According to ML-r2SCAN with HSE06's shift, non-crystalline tantalum aluminum yttrium oxynitride (Al/(Ta+Al+Y) = 0.27, Y/(Ta+Al+Y) = 0.16, N/(N+O) = 0.44) (remark: a learned potential made the glass; this method failed a lab check) has a predicted Tauc bandgap E$_g$ of 3.44 eV.
According to ML-r2SCAN with HSE06's shift, non-crystalline La$_{0.5}$Al$_{0.29}$Nb$_{0.21}$O$_{1.71}$ (remark: a learned potential made the glass; this method failed a lab check) has a predicted Tauc bandgap E$_g$ of 4.81 eV.
At the ML-r2SCAN with HSE06's shift level, non-crystalline Sb$_{0.21}$Te$_{0.56}$S$_{0.23}$ (remark: a learned potential made the glass; this method failed a lab check) shows a predicted Tauc bandgap E$_g$ of 0.66 eV.
According to ML-r2SCAN with HSE06's shift, amorphous As24Ga15Ge9Se52 (remark: a learned potential made the glass; this method failed a lab check) has a predicted Tauc bandgap E$_g$ of 1.40 eV.
At the ML-r2SCAN with HSE06's shift level, amorphous Bi81Ge19 oxide (remark: a learned potential made the glass; this method failed a lab check) shows a predicted Tauc bandgap E$_g$ of 3.30 eV.
According to ML-r2SCAN with HSE06's shift, non-crystalline Ge$_{0.2}$Se$_{0.04}$S$_{0.76}$ (remark: a learned potential made the glass; this method failed a lab check) has a predicted Tauc bandgap E$_g$ of 2.34 eV.
At the ML-r2SCAN with HSE06's shift level, non-crystalline Hf$_{0.84}$Ta$_{0.1}$La$_{0.06}$O$_{2.02}$ (remark: a learned potential made the glass; this method failed a lab check) shows a predicted Tauc bandgap E$_g$ of 5.17 eV.
According to ML-r2SCAN with HSE06's shift, non-crystalline hafnium silicon barium oxynitride (Si/(Hf+Si+Ba) = 0.3, Ba/(Hf+Si+Ba) = 0.18, N/(N+O) = 0.16) (remark: a learned potential made the glass; this method failed a lab check) has a predicted Tauc bandgap E$_g$ of 4.46 eV.
At the ML-r2SCAN with HSE06's shift level, amorphous Ge63Sr16S21 (remark: a learned potential made the glass; this method failed a lab check) shows a predicted Tauc bandgap E$_g$ of 0.91 eV.
According to ML-r2SCAN with HSE06's shift, non-crystalline yttrium hafnium silicon oxynitride (Hf/(Y+Hf+Si) = 0.39, Si/(Y+Hf+Si) = 0.07, N/(N+O) = 0.12) (remark: a learned potential made the glass; this method failed a lab check) has a predicted Tauc bandgap E$_g$ of 4.29 eV.
According to ML-r2SCAN with HSE06's shift, non-crystalline Sn$_{0.66}$Ta$_{0.2}$Ga$_{0.14}$O$_{2.03}$ (remark: a learned potential made the glass; this method failed a lab check) has a predicted Tauc bandgap E$_g$ of 3.17 eV.
At the ML-r2SCAN with HSE06's shift level, non-crystalline Mg$_{0.58}$Ti$_{0.29}$Ta$_{0.13}$O$_{1.485}$ (remark: a learned potential made the glass; this method failed a lab check) shows a predicted Tauc bandgap E$_g$ of 4.47 eV.
According to ML-r2SCAN with HSE06's shift, amorphous Si72Ba19Mg9 oxynitride with 23% N (remark: a learned potential made the glass; this method failed a lab check) has a predicted Tauc bandgap E$_g$ of 5.34 eV.
At the ML-r2SCAN with HSE06's shift level, non-crystalline silicon lanthanum aluminum oxynitride (La/(Si+La+Al) = 0.19, Al/(Si+La+Al) = 0.07, N/(N+O) = 0.46) (remark: a learned potential made the glass; this method failed a lab check) shows a predicted Tauc bandgap E$_g$ of 4.80 eV.
At the ML-r2SCAN with HSE06's shift level, non-crystalline B$_{0.27}$Al$_{0.27}$Si$_{0.27}$Y$_{0.19}$O$_{1.635}$ (remark: a learned potential made the glass; this method failed a lab check) shows a predicted Tauc bandgap E$_g$ of 6.57 eV.
At the ML-r2SCAN with HSE06's shift level, non-crystalline In$_{0.56}$Ti$_{0.44}$O$_{1.72}$ (remark: a learned potential made the glass; this method failed a lab check) shows a predicted Tauc bandgap E$_g$ of 3.74 eV.